These calculated values have been blurred a little, so none is exact

CaF2 in Fm-3m, Na on Ca's site next to a vacancy of Ca by approximate HSE06 (remark: the host may rearrange around Na_Ca–v_Ca(-1); the host may rearrange around v_Ca(0)) => fixed-charge binding energy for Na_Ca(-1) + v_Ca(0) → Na_Ca–v_Ca(-1) 0.61 eV
diamond cubic Si in Fd-3m, one B atom in place of a host Si atom as a nearest neighbour of As on the Si sublattice by approximate HSE06 => binding energy with the Fermi level at the valence band's top 0.41 eV
4H-SiC in P63mc, Al-on-Si substitution and F substituting for C on neighbouring sites by approximate HSE06 => binding energy (positive if they attract) (between neutral defects) 4.08 eV
wurtzite AlN, Zn on Al's site next to Zn on Al's site by approximate HSE06 => energy lowering upon pairing, Zn_Al(-1) + Zn_Al(-1) → Zn_Al–Zn_Al(-2) -0.48 eV
α-Al2O3, Mg_Al substitution next to N on the O site by approximate HSE06 => binding energy (positive if they attract) (Mg_Al(-1) + N_O(+2) → Mg_Al–N_O(+1)) 1.5 eV
quartz (SiO2) in P3221, S on O's site next to Sn on Si's site by approximate HSE06 (remark: S_O–Sn_Si(+3) may not be converged; S_O(+2) may not be converged; the host may rearrange around S_O(+2)) => charge-conserving binding energy for S_O(+2) + Sn_Si(0) + h⁺ → S_O–Sn_Si(+3) 2.89 eV
HfO2 in Pca21, N substituting for O with a single Ti atom replacing Hf as its nearest neighbour by approximate HSE06 (remark: some electrons of N_O–Ti_Hf(-6) may be the host's own; N_O–Ti_Hf(-6) may not be converged) => binding energy of the pair in charge state -6 -0.13 eV
zinc-blende GaAs, complex of B substituting for Ga and one As atom in place of a host Ga atom at nearest-neighbour separation by approximate HSE06 => binding energy of the neutral pair 0.06 eV